Machine-learning estimates, not calculations

orthorhombic MgB4(100) with a cubic AcH2(111) overlayer; ML-predicted r2SCAN+rVV10 (remark: this method failed a lab check: work of separation); work of separation per unit area: 1.49 J/m²